A fitted model's guesses for possibly hypothetical materials:

At the ML-HSEsol level, Ga16 Mg8 S1 Se15 Te16 (P1, no. 1) shows a predicted band gap including spin-orbit coupling of 2.1 eV.
At the ML-r2SCAN meta-GGA level, Al3 Hf1 La2 Ni2 Pt2 (Pmm2, no. 25) shows a predicted band gap including spin-orbit coupling of 0.0 eV.
At the ML-HSE06 hybrid DFT level, Rb2ThI4Cl4 (P-1) shows a predicted band gap including spin-orbit coupling of 2.5 eV.
According to ML-HSE06 hybrid DFT, Ca2 O5 W1 (Pnma, no. 62) has a predicted band gap including spin-orbit coupling of 4.2 eV.
At the ML-r2SCAN meta-GGA level, Au1 Ba1 Sm1 Zn2 (P4/mmm, no. 123) (remark: 4f levels left out) shows a predicted band gap including spin-orbit coupling of 0.0 eV.
According to ML-HSE06 hybrid DFT, Hg2MgO2 (C2) has a predicted band gap including spin-orbit coupling of 2.0 eV.
According to ML-r2SCAN meta-GGA, At2 Gd3 Li1 O4 (Cc, no. 9) has a predicted band gap including spin-orbit coupling of 2.4 eV.
At the ML-r2SCAN meta-GGA level, O7 Pd2 Sb2 (Imma, no. 74) shows a predicted band gap including spin-orbit coupling of 0.1 eV.
At the ML-r2SCAN+rVV10 level, BiInPbBr6 (P-31c) shows a predicted band gap including spin-orbit coupling of 1.1 eV.
At the ML-GW (G₀W₀@r2SCAN) level, Ag2 Ge1 S3 (Cc, no. 9) shows a predicted band gap including spin-orbit coupling of 1.6 eV.
According to ML-HSE06 hybrid DFT, O3 Se1 Sr1 (P2_1/c, no. 14) has a predicted band gap including spin-orbit coupling of 5.9 eV.
According to ML-r2SCAN meta-GGA, Ga1 In1 Sn3 (P2_1/m, no. 11) has a predicted band gap including spin-orbit coupling of 0.0 eV.
According to ML-r2SCAN meta-GGA, Ag5 Ti2 (I4/mmm, no. 139) has a predicted band gap including spin-orbit coupling of 0.0 eV.
According to ML-HSE06 hybrid DFT, Ba3 Dy2 O6 (P-3m1, no. 164) (remark: 4f levels left out) has a predicted band gap including spin-orbit coupling of 4.0 eV.
At the ML-HSE06 hybrid DFT level, MgInAsTe (Pna21) shows a predicted band gap including spin-orbit coupling of 1.5 eV.
According to ML-r2SCAN meta-GGA, Nb2 Rh9 V1 (P4/mmm, no. 123) has a predicted band gap including spin-orbit coupling of 0.0 eV.